Surrogate-model predictions

| crystal | symmetry | case | theory | result |
|---|---|---|---|---|
| wurtzite GaN | P6_3mc, #186 | Cl-Fe pair (Cl_N–Fe_Ga) | ML-estimated HSE | complex binding energy for EF = Ev + Eg/2 (positive = bound) 0.51 eV |
| 4H-SiC | P6_3mc, #186 | P-Cr pair (P_Si–Cr_i) | ML-HSE | complex binding energy for neutral defects (positive = bound) 1.08 eV |
| CuAu-I ordered InGaAs2 | - | C-C pair (C_As–C_As), modeled as an ordered alloy | estimated HSE | complex binding energy for (C_As-C_As)′′ formed from C_As′ + C_As′ (positive = bound) -0.48 eV |
| 2H-MoS2 | - | Ge-Mg pair (Ge_Mo–Mg_Mo) | ML-predicted HSE | complex binding energy for (Ge_Mo-Mg_Mo)^× formed from Ge_Mo^× + Mg_Mo^× (positive = bound) 0.56 eV |
| alpha-quartz GeO2 | P3121 | La on Ge's site next to S on O's site | ML-predicted HSE | complex binding energy for neutral defects (positive = bound) 1.48 eV |
| monoclinic HfO2 | P2_1/c, #14 | Li-Cr pair (Li_Hf–Cr_i) | surrogate HSE | complex binding energy for (Li_Hf-Cr_i)^••• formed from Li_Hf^× + Cr_i^••• (positive = bound) 2.74 eV |
| cubic BAs | F-43m | Cl on As's site next to Si on As's site | ML-HSE | complex binding energy for n-type limit, EF = Ec (positive = bound) 0.21 eV |
| diamond cubic Si | Fd-3m | Se on Si's site next to interstitial F | estimated HSE | complex binding energy for EF = Ev + Eg/2 (positive = bound) 1.16 eV |
| alpha-quartz SiO2 | P3221 | interstitial Cu next to interstitial H | ML-estimated HSE | complex binding energy for neutral defects (positive = bound) 4.11 eV |
| wurtzite AlN | P63mc | Sn on Al's site next to interstitial Na | ML-HSE | complex binding energy for (Sn_Al-Na_i)′′ formed from Sn_Al′ + Na_i′ (positive = bound) 1.2 eV |
| β-Si3N4 | - | Si-Fe pair (Si_N–Fe_i) | ML-HSE | complex binding energy for (Si_N-Fe_i)^•• formed from Si_N^• + Fe_i^• (positive = bound) 0.44 eV |
| diamond (C) | - | Mg-K pair (Mg_C–K_i) | estimated HSE | complex binding energy for (Mg_C-K_i)^× formed from Mg_C′ + K_i^• (positive = bound) 2.74 eV |